* film of orthorhombic Ta₃S₂(010) on hexagonal Ti(10-10): ML-r2SCAN+rVV10 contact potential 1.05 eV
* film of tetragonal Mo₂N(001) on monoclinic NbSb₂(10-1): ML-r2SCAN+rVV10 contact potential -1.12 eV
* I4/mmm In(110) on P63/mmc PdTe(10-10): ML-r2SCAN+rVV10 contact potential -0.86 eV
* film of tetragonal TaAs(101) on C11b TaNi₂(112): ML-r2SCAN+rVV10 contact potential 0.12 eV
* film of body-centered cubic Li(110) on cubic Ca(110): ML-r2SCAN+rVV10 contact potential 0.37 eV
* film of orthorhombic CaTi₂O₄(001) on Bi₂Te(0001) [P-3m1]: ML-r2SCAN+rVV10 contact potential -1.76 eV
* film of rutile-type RuO₂(110) on cubic TiN(100): ML-r2SCAN+rVV10 contact potential 2.65 eV
* film of tetragonal Cr₅B₃(001) on L12 NbRh₃(100): ML-r2SCAN+rVV10 contact potential 0.09 eV